ML estimates (not first-principles results).

| Crystal | Space group | System | Method | Remark | Result |
|---|---|---|---|---|---|
| RhCuPdGa intermetallic | I222, no. 23 | - | ML-r²SCAN | - | Drude plasma energy ħΩ_p 4.91 eV |
| NbN(100) (Fm3̄m)/Ag₃PO₄(100) (P4̄3n) contact | - | - | ML-r2SCAN+rVV10 with HSE06 band edges | this method failed a lab check | electron barrier height 0.31 eV |
| Sc4TiZn3 | I4/mmm | - | ML-r²SCAN | - | formation energy from the elements -0.29 eV per atom |
| Na₃SeS₂ | P321, no. 150 | at a temperature of 300 K | ML-r2SCAN+rVV10 | - | lattice thermal conductivity κ_l in the absence of isotopic disorder 1.19 W m⁻¹ K⁻¹ |